Calculated results with some random noise added

{"compound": "monoclinic HfO2", "space_group": "P21/c", "system": "Ba on Hf's site next to a vacancy of O", "method": "approximate HSE06", "transition level above valence band (0/-1) [eV]": 4.54}